Estimated by a model fitted to DFT

tetragonal Sr3Ti2O7(001) deposited on cubic CsBr(100)
functional: ML-predicted r2SCAN+rVV10
ideal work of separation: 0.23 J m-2

Pm-3m RuAl(110) on P42/mnm FeGa3(001)
functional: ML-predicted r2SCAN+rVV10
remark: this method failed a lab check: work of separation
ideal work of separation: 3.31 J m-2

orthorhombic Zn2SnO4(010) [spinel (110)] deposited on α-GaGeTe(0001)
functional: ML-predicted r2SCAN+rVV10
ideal work of separation: 0.44 J m-2

hexagonal BaNiO3(11-20) deposited on B1 KI(100)
functional: ML-predicted r2SCAN+rVV10
ideal work of separation: 0.55 J m-2

hexagonal Co(0001) deposited on palmierite-type Ba3P2O8(0001)
functional: ML-predicted r2SCAN+rVV10
remark: this method failed a lab check: work of separation
ideal work of separation: 0.4 J m-2

β-Co(110) deposited on rhombohedral PdCoO2(0001)
functional: ML-predicted r2SCAN+rVV10
ideal work of separation: 4.64 J m-2

cubic Cs2PbCl6(111) deposited on GaSe(0001) [P6_3/mmc]
functional: ML-predicted r2SCAN+rVV10
ideal work of separation: 0.24 J m-2

face-centered cubic Ag(111) deposited on cubic Fe3O4(110)
functional: ML-predicted r2SCAN+rVV10
ideal work of separation: 1.23 J m-2

rock-salt ThGe(100) deposited on tetragonal Hf2Si(001)
functional: ML-predicted r2SCAN+rVV10
ideal work of separation: 3.22 J m-2

orthorhombic Ir2Si(100) deposited on tetragonal ThOS(001)
functional: ML-predicted r2SCAN+rVV10
remark: this method failed a lab check: work of separation
ideal work of separation: 1.93 J m-2

tetragonal MoSi2(001) deposited on cubic Ge(110)
functional: ML-predicted r2SCAN+rVV10
remark: this method failed a lab check: work of separation
ideal work of separation: 1.94 J m-2

CsCl-type TiRe(111) deposited on CsCl-type HoRh(110)
functional: ML-predicted r2SCAN+rVV10
ideal work of separation: 3.65 J m-2